compound; space group; case; functional; remark; result
LiLa4AuO8; Cmmm; at 300 K; ML-r2SCAN; -; isotopically pure lattice thermal conductivity 4.7 W/(m K)
EuIn2CuAs2; Cmcm; -; ML-r2SCAN; -; formation energy -0.58 eV/atom
tetragonal aluminium antimonide; P4_2/mnm; Sb vacancy hopping, ion charge: 2, path: the easiest; ML-r²SCAN+rVV10 on a learned potential's paths; -; migration barrier 1.33 eV
NbI2; P63mc; -; ML-r²SCAN+rVV10; -; formation energy -0.60 eV/atom
cubic hafnium metal; Fm-3m; dilute solid solution of titanium; ML-r2SCAN; -; heat of solution from its element 0.31 eV
Cr2LaReO6; P21; -; ML-r2SCAN; -; formation energy -2.43 eV/atom
GaSb/Al0.25Ga0.75Sb on InP(110); -; -; ML-HSE06 with spin–orbit coupling; this method failed a lab check; hole barrier from the first layer into the second 0.12 eV
tetragonal Ca1 Mg1 Y2; P4/mmm; paired Mg-on-Y and Y-on-Mg antisites, charge: 0; ML-r2SCAN; -; energy to exchange two nearby atoms 0.55 eV
a-La0.73Sn0.27O1.635; -; -; ML-r2SCAN; a learned potential made the glass; static dielectric constant 22.5
monoclinic As2 Cu2 Mg1 Se8; C2; -; ML-r2SCAN; -; hole mass 1.40 m_e
triclinic C32H28F6As8O4Zn; P-1; V_F center; ML-HSE06; further charges may be stable; transition level above valence band (+1/0) 1.03 eV
trigonal Ag3 As6 La3 Mg2 Zn1; P31m; -; ML-r2SCAN; -; predicted band gap 0.75 eV
RbNbO3; C2/m; -; ML-r²SCAN+U; -; predicted band gap 3.80 eV
triclinic Al1 Hf1 O2; P1; -; ML-r²SCAN+rVV10; -; formation energy -2.90 eV/atom
tetragonal Ir2 Ni4 Rh3 Sc2 Tl6; I4/mmm; -; ML-r2SCAN; -; shear modulus 37.7 GPa
cubic Ag1 Fe4 Nd1; F-43m; V_Fe^× center, Fe-rich growth conditions; ML-r2SCAN; -; formation energy 0.90 eV